Formula & Symmetry & Method & Estimated E_gap [eV] \\
\hline
C2H2N8O3Pb & C2/c & ML-GW (G0W0@r2SCAN) & 5.20 \\
RbLuPo2 & R-3m, #166 & ML-DD-RSH-CAM with spin-orbit coupling & 1.55 \\